crystal  method  remark  formation energy E_f [eV atom⁻¹]
SiSrAlOxNy glass (Si:Sr:Al = 55:27:18, O:N = 74:26)  ML-r²SCAN  a learned potential made the glass  -2.57